Approximate values from a learned model for real and hypothetical materials

formula & space group & method & n$_∞$ \\
\hline
orthorhombic MnEuOTe & Cmc2$_1$, no. 36 & ML-r2SCAN shifted to the HSE06 gap & 2.6 \\
orthorhombic CaHF$_3$ & Cmce, no. 64 & ML-r2SCAN shifted to the HSE06 gap & 1.43 \\
monoclinic NaCdIn$_2$Pa$_3$O$_{12}$ & C2/c, no. 15 & ML-r2SCAN shifted to the HSE06 gap & 2.0 \\
monoclinic EuLa$_2$Ge$_2$S$_8$ & Cc, no. 9 & ML-r2SCAN+rVV10 shifted to the HSE06 gap & 2.3 \\
tetragonal Ga$_4$MnBeS$_8$ & P$\bar{4}$, no. 81 & ML-r2SCAN shifted to the HSE06 gap & 2.3 \\
orthorhombic BiLaO$_3$ & Pnma, no. 62 & ML-r2SCAN shifted to the HSE06 gap & 2.2 \\
C15H13N3O2 & P-1 & ML-r2SCAN+rVV10 shifted to the HSE06 gap & 1.8 \\
orthorhombic Sn$_3$KSb$_3$ & Pnma, no. 62 & ML-r2SCAN+rVV10 shifted to the HSE06 gap & 3.9 \\
triclinic WSr$_2$F$_8$ & P$\bar{1}$, no. 2 & ML-r2SCAN+U+rVV10 shifted to the HSE06 gap & 1.57 \\
CdSb2F10 & Cc & ML-r2SCAN+rVV10 shifted to the HSE06 gap & 1.57 \\
hexagonal HoHCl$_2$ & P6$_3$/mmc, no. 194 & ML-r2SCAN+rVV10 shifted to the HSE06 gap & 2.0 \\
ZnAsC & C2 & ML-r2SCAN shifted to the HSE06 gap & 3.0 \\
orthorhombic Na$_5$P$_3$F$_{14}$ & Cccm, no. 66 & ML-r2SCAN+U shifted to the HSE06 gap & 1.45 \\
Cs2CoHfO4 & R32 & ML-r2SCAN+rVV10 shifted to the HSE06 gap & 1.8 \\
orthorhombic Al$_2$Ca$_2$Se$_5$ & Ima2, no. 46 & ML-r2SCAN shifted to the HSE06 gap & 2.3 \\
triclinic Ba$_{10}$I$_2$N$_5$Cl$_2$F & P1, no. 1 & ML-r2SCAN+rVV10 shifted to the HSE06 gap & 2.2 \\
rhombohedral MgZnTeSe & R3m, no. 160 & ML-r2SCAN+rVV10 shifted to the HSE06 gap & 2.4 \\
rhombohedral Ga$_4$CrSc$_8$N$_3$O$_{24}$ & R3, no. 146 & ML-r2SCAN+U shifted to the HSE06 gap & 2.0 \\
Ge4H12Ir4O7Zn & P-1 & ML-r2SCAN+rVV10 shifted to the HSE06 gap & 2.2 \\
hexagonal Na$_9$Mg$_3$P$_4$O$_{16}$F$_3$ & P6$_3$, no. 173 & ML-r2SCAN shifted to the HSE06 gap & 1.51 \\
hexagonal Ni$_3$Rb$_2$Cs$_2$Cl$_{10}$ & P$\bar{6}$m2, no. 187 & ML-r2SCAN+U shifted to the HSE06 gap & 1.7 \\
TiAuNaO3 & No. 62 & ML-r2SCAN shifted to the HSE06 gap & 2.3 \\
orthorhombic Li$_5$NBr$_2$ & Immm, no. 71 & ML-r2SCAN shifted to the HSE06 gap & 1.8 \\
monoclinic Hg$_3$V$_2$SO$_4$F$_{10}$ & P2$_1$, no. 4 & ML-r2SCAN+rVV10 shifted to the HSE06 gap & 1.8 \\
monoclinic Zn$_6$Be$_8$GeS$_{16}$ & P2$_1$, no. 4 & ML-r2SCAN shifted to the HSE06 gap & 2.3 \\
triclinic ThBi$_3$Ge$_5$BO$_{18}$ & P1, no. 1 & ML-r2SCAN shifted to the HSE06 gap & 1.9 \\
orthorhombic Zr$_2$CoSrO$_6$ & Imm2, no. 44 & ML-r2SCAN shifted to the HSE06 gap & 2.0 \\
tetragonal CuAg$_3$S$_2$ & I4$_1$/a, no. 88 & ML-r2SCAN shifted to the HSE06 gap with spin–orbit coupling & 2.9 \\
orthorhombic TaDyBi$_2$O$_7$ & Imma, no. 74 & ML-r2SCAN shifted to the HSE06 gap & 2.3 \\
orthorhombic Ag$_2$GeSb$_2$PtS$_6$ & P2$_1$2$_1$2$_1$, no. 19 & ML-r2SCAN shifted to the HSE06 gap & 3.0 \\
triclinic B$_{15}$H$_{18}$N$_2$ & P$\bar{1}$, no. 2 & ML-r2SCAN+rVV10 shifted to the HSE06 gap & 1.7 \\
hexagonal Sn$_2$Mn$_3$Ca$_2$K$_{18}$Te$_{16}$ & P6$_3$mc, no. 186 & ML-r2SCAN+rVV10 shifted to the HSE06 gap & 2.2 \\